Q: What does an ML model of the study of a defect (r2SCAN, against HSE06's band edges) give for Sb at the Te position in Li<sub>2</sub>BaMgTe<sub>3</sub> (C2/m) (remark: further charges may be stable)?
A: The defect formation enthalpy at mid-gap E<sub>F</sub> under the growth conditions most favourable to the defect is 0.94 eV.

Task: estimate the ML model of the study of a defect (r2SCAN, against HSE06's band edges) result for Ag at the P position in GaSi<sub>2</sub>C<sub>4</sub>P (I-42m) (remark: further charges may be stable).
Answer: defect formation enthalpy at mid-gap E<sub>F</sub> under the growth conditions most favourable to the defect 5.85 eV

Task: estimate the ML model of the study of a defect (r2SCAN, against HSE06's band edges) result for F at an interstitial site in YBiBRhO<sub>6</sub> (P-1) (remark: further charges may be stable).
Answer: defect formation enthalpy at mid-gap E<sub>F</sub> under the growth conditions most favourable to the defect 1.37 eV

Task: estimate the ML-r2SCAN with HSE06 band edges result for F at the S position in CuScS<sub>2</sub> (P3m1) (optimal growth conditions for forming the defect) (remark: further charges may be stable).
Answer: defect formation enthalpy with the Fermi energy at midgap 1.28 eV